Machine-learning estimates, not calculations

formula & functional & remark & result \\
\hline
HoTe(100) [Fm-3m]/Sn(100) [I4_1/amd] & ML-r²SCAN+rVV10 & - & separation work 1.4 J/m^2 \\
Pd(111) on MgF2(101) (rutile structure) & ML-r²SCAN+rVV10 & this method failed a lab check: a work of adhesion's change between two substrates & ideal work of separation (W_sep) 0.6 J/m^2 \\
Ti3Ge(110) [I-4]/NaBr(110) [Fm-3m] & ML-r²SCAN+rVV10 & this method failed a lab check: work of separation & separation work 0.6 J/m^2 \\
TiN(001) on Sr2TiO4(001) (K2NiF4 structure) & ML-r²SCAN+rVV10 & this method failed a lab check: a work of adhesion's change between two substrates & ideal work of separation (W_sep) 0.9 J/m^2 \\
P3121 GaPO4(0001) on Fm-3m SrCl2(111) & ML-r²SCAN+rVV10 & - & separation work 1.1 J/m^2 \\
Ti6Ge5(010) [Ibam]/BiOI(001) [P4/nmm] & ML-r²SCAN+rVV10 & this method failed a lab check: work of separation & separation work 0.5 J/m^2 \\
MoN(11-20) [P6_3mc]/AuSn(0001) [P6_3/mmc] & ML-r²SCAN+rVV10 & - & separation work 2.2 J/m^2 \\
Pd3S(110) [Cmcm]/W(100) [Im-3m] & ML-r²SCAN+rVV10 & - & separation work 4.7 J/m^2 \\
Pd3P2S8(0001) [P-3m1]/CaI2(0001) [P-3m1] & ML-r²SCAN+rVV10 & - & separation work 0.1 J/m^2 \\
I-42d CuInTe2(103) on P63/mmc AgAlO2(10-10) & ML-r²SCAN+rVV10 & - & separation work 0.5 J/m^2 \\
TiSe2(0001) [P-3m1]/YB12(111) [Fm-3m] & ML-r²SCAN+rVV10 & - & separation work 0.7 J/m^2 \\
TiSe(10-10) [P6_3/mmc]/K2Te(111) [Fm-3m] & ML-r²SCAN+rVV10 & this method failed a lab check: work of separation & separation work 0.2 J/m^2 \\